Surrogate-model predictions

HfO2 (space group Pca21), Nb on Hf's site next to Y on Hf's site / ML-predicted HSE06 (remark: shallow levels aren't counted) / transition level above valence band (-3/-4): 5.88 eV
4H-CSi, Ba–Ga complex (Ba_C–Ga_C) / ML-estimated HSE06 / binding energy (positive if they attract) (Ba_C(+2) + Ga_C(0) → Ba_C–Ga_C(+2)): 1.17 eV
AlN, As–Zn complex (As_N–Zn_Al) / estimated HSE06 (remark: shallow levels aren't counted) / transition level above valence band (+2/+1): 1.08 eV